Estimated by a model fitted to DFT

When Fm-3m Ca(111) on P63/mmc InSe(0001) is calculated with estimated r2SCAN+rVV10 (remark: this method failed a lab check: work of separation), the work per unit area to separate the interface into two free surfaces is 1.82 J m⁻². We ran estimated r2SCAN+rVV10 on Pd(001) deposited on Pd2Si(0001) (Fe2P type) (remark: this method has passed no lab check, and failed one on pairs that react) and found that its reversible work per unit area to separate the interface into two free surfaces is 3.38 J m⁻². When monoclinic MnPS3(001) on top of rhombohedral RbDyO2(0001) is calculated with estimated r2SCAN+rVV10, the work per unit area to separate the interface into two free surfaces is 0.27 J m⁻². When orthorhombic Ti6Ge5(010) on top of β-BaCu4S3(010) is calculated with estimated r2SCAN+rVV10 (remark: this method failed a lab check: work of separation), the work per unit area to separate the interface into two free surfaces is 1.18 J m⁻². When cubic LuMg(110) on top of rhombohedral NaInSe2(10-11) is calculated with estimated r2SCAN+rVV10 (remark: this method failed a lab check: work of separation), the work per unit area to separate the interface into two free surfaces is 1.88 J m⁻². When monoclinic BiScO3(010) on top of tetragonal InGaP2(112) [zincblende (110)] is calculated with estimated r2SCAN+rVV10, the work per unit area to separate the interface into two free surfaces is 1.1 J m⁻². When cubic Pd3Sn(111) on top of hexagonal MoN(11-20) is calculated with estimated r2SCAN+rVV10, the work per unit area to separate the interface into two free surfaces is 2.8 J m⁻². When hexagonal WC(10-11) on top of cubic Si(100) is calculated with estimated r2SCAN+rVV10 (remark: this method failed a lab check: work of separation), the work per unit area to separate the interface into two free surfaces is 3.53 J m⁻². When cubic YZn(110) on top of rhombohedral Ca2AsI(10-14) is calculated with estimated r2SCAN+rVV10 (remark: this method failed a lab check: work of separation), the work per unit area to separate the interface into two free surfaces is 0.86 J m⁻². When tetragonal TaMoN(001) on top of tetragonal PrOI(001) is calculated with estimated r2SCAN+rVV10 (remark: this method failed a lab check: work of separation), the work per unit area to separate the interface into two free surfaces is 0.36 J m⁻². We ran estimated r2SCAN+rVV10 on tetragonal VNi3(112) on top of tetragonal MgH2(100) (remark: this method failed a lab check: work of separation) and found that its work per unit area to separate the interface into two free surfaces is 2.58 J m⁻². We ran estimated r2SCAN+rVV10 on tetragonal Sr2Nb5O9(001) on top of TaN(11-20) [P-62m] and found that its work per unit area to separate the interface into two free surfaces is 2.09 J m⁻². When cubic NaCl(100) on top of tetragonal BiOCl(001) is calculated with estimated r2SCAN+rVV10, the work per unit area to separate the interface into two free surfaces is 0.36 J m⁻². When cubic Ti2C(100) on top of cubic NdSe(100) is calculated with estimated r2SCAN+rVV10, the work per unit area to separate the interface into two free surfaces is 1.9 J m⁻². We ran estimated r2SCAN+rVV10 on rhombohedral RbHoSe2(11-20) on top of tetragonal SrHCl(001) and found that its work per unit area to separate the interface into two free surfaces is 0.37 J m⁻². When orthorhombic SrSn(001) on top of tetragonal TeO2(101) is calculated with estimated r2SCAN+rVV10 (remark: this method failed a lab check: work of separation), the work per unit area to separate the interface into two free surfaces is 1.36 J m⁻².